Estimates for ideal, clean interfaces

When the cubic LuMg (100)/tetragonal Zr₂Ni (110) interface is calculated with ML-r2SCAN+rVV10, the work of separation is 2.95 J/m².
When the cubic CaSe (100)/hexagonal YCuO₂ (112̄0) interface is calculated with ML-r2SCAN+rVV10, the work of separation is 0.97 J/m².
When the cubic PdCu₃ (110)/cubic CoSi (110) interface is calculated with ML-r2SCAN+rVV10, the work of separation is 3.56 J/m².
We ran ML-r2SCAN+rVV10 on the marcasite-type CuSe₂ (001)/cubic PdCu₃ (100) interface and found that its work of separation is 2.25 J/m².
We ran ML-r2SCAN+rVV10 on I4/mmm SrGa4(112) on Fd-3m Si(100) (remark: this method failed a lab check: work of separation) and found that its work of separation is 1.59 J/m².
We ran ML-r2SCAN+rVV10 on I-4 Ni3P(101) on Pnma SrCaSi(100) (remark: this method failed a lab check: work of separation) and found that its work of separation is 2.02 J/m².
We ran ML-r2SCAN+rVV10 on the hexagonal LaZn₅ (0001)/tetragonal FePd (001) interface and found that its work of separation is 3.42 J/m².
We ran ML-r2SCAN+rVV10 on the monoclinic HfZrO₄ (001) [ferroelectric hafnia (100)]/orthorhombic Ca₃VN₃ (100) interface and found that its work of separation is 1.57 J/m².